Learned estimates of DFT results

When Lu3C2Sn (space group #194) is calculated with ML-DFT-r2SCAN, the modulus of rigidity is 66 GPa.
We ran ML-DFT-r2SCAN on Y14ScZr (space group P4/mmm) and found that its E_form is 0.1 eV atom⁻¹.
When the β-(Al0.625Ga0.375)2O3/β-Al1.25In0.25Ga0.5O3 heterojunction on a (−201) β-Al0.75In0.5Ga0.75O3 substrate is calculated with an ML model of a dielectric-dependent hybrid + SOC (remark: this method failed a lab check), the CBO (second layer relative to the first layer) is -0.2 eV.
When Sr2BiVO6 (space group #36) is calculated with ML-DFT-r2SCAN, the predicted bandgap energy is 3.3 eV.
When the (10-10) surface plane of Co2Si5 (space group #164) is calculated with an ML model of the study of adsorption in HSE06+D4 (starting from r²SCAN's structures), the E_ads(O) from HSE06+D4 is -0.6 eV.
We ran ML-DFT-HSE06 on a vacancy on the K sublattice in K2ThCl6 (space group #15) (remark: further charges may be stable) and found that its acceptor level (0/1-) above E_v is 1.1 eV.
We ran ML-DFT-r2SCAN on amorphous Hf74W19Mg7 oxide (remark: a learned potential made the glass) and found that its zero-frequency dielectric constant is 17.
When the (11-28) surface of Mn2Co4Ga (space group P63/mmc) is calculated with ML-DFT-r2SCAN, the adsorption energy E_ads of S at the r2SCAN level is -2.5 eV.
We ran an ML model of the study of adsorption in HSE06+D4 (starting from r²SCAN's structures) on the (10-14) surface plane of TiTaC2 (space group #166) and found that its HSE06-D4 adsorption energy of CO is -0.8 eV.
When FeInTeO6 (space group P42nm) (at 300 K) is calculated with ML-r²SCAN+U, the lattice thermal conductivity κ_pure of isotopically pure material is 15 W/(m·K).
We ran ML-DFT-r2SCAN on the (010) surface of MgAl2SiN4 (space group Pc) and found that its ionization energy is 5.1 eV.
We ran an ML model of a dielectric-dependent hybrid + SOC on the β-Al0.5In0.25Ga1.25O3/β-(Al0.75Ga0.25)2O3 heterojunction on a (−201) β-Al1.25In0.25Ga0.5O3 substrate (remark: this method failed a lab check) and found that its VBO (first layer relative to the second layer) is 0.6 eV.
When Cu/Te site exchange in ordered CuTe0.25Se0.5S0.25 (space group #82) (charge: 0) is calculated with ML-DFT-r2SCAN, the ΔE for site exchange of a nearby atom pair is 1.4 eV.
When LuSi deposited on CdS(0001) is calculated with ML-r²SCAN with HSE06 band edges (remark: this method failed a lab check), the Schottky barrier to the conduction band is -0.4 eV.
When WIr4 (space group #166) is calculated with ML-DFT-r2SCAN, the modulus of rigidity is 231 GPa.
We ran ML-DFT-r2SCAN on Ta4VMn5 (space group P4/mmm) and found that its predicted bandgap energy is 0.0 eV.